Values estimated by a neural network for possibly hypothetical materials (not first-principles results).

Crystal & Space group & System & Method & Result \\
\hline
SrRh$_6$Sn$_3$Sb & P-6m2 & (10-12) surface & ML-r2SCAN & E$_{surf}$ 1.39 J m-2 \\
ScFe$_4$P$_{12}$ & Im-3 & V$_{P}^{×}$, P-rich regime & ML-r2SCAN & formation energy 2.47 eV \\
Sn2SiSb & I-42d & (101) surface & ML-r2SCAN & E$_{surf}$ 0.52 J m-2 \\
K$_2$Sb$_4$O$_7$ & P2$_1$/c & - & ML-r2SCAN+rVV10 & valence-band hole effective mass 2.35 mₑ \\